Estimated by a model fitted to DFT

| Crystal | Functional | Remark | Work of separation [J/m²] |
|---|---|---|---|
| NiSi₂(111) grown on Bi₂O₂Te(101) | ML-predicted r²SCAN+rVV10 | this method failed a lab check: work of separation | 1.14 |
| Pm-3m SrMg(100) on Fm-3m MgS(100) | ML-predicted r²SCAN+rVV10 | this method failed a lab check: work of separation | 0.71 |
| δ-NbN(100) grown on In₄Sn₃O₁₂(011̄) | ML-predicted r²SCAN+rVV10 | this method failed a lab check: work of separation | 2.28 |
| interface between Ir(001) and VC(001) | ML-predicted r²SCAN+rVV10 | this method has passed no lab check, and failed one on pairs that react | 3.83 |
| BiAlO₃(112̄0) grown on SrMnO₃(110) | ML-predicted r²SCAN+rVV10 | - | 3.06 |
| ScB₂(112̄0) grown on Ti(101̄1) | ML-predicted r²SCAN+rVV10 | - | 4.48 |
| P63/mmc Sr(0001) on I4/mmm Bi2O2Se(103) | ML-predicted r²SCAN+rVV10 | this method failed a lab check: work of separation | 1.8 |
| BAs(110) grown on FeF₂(001) | ML-predicted r²SCAN+rVV10 | - | 0.91 |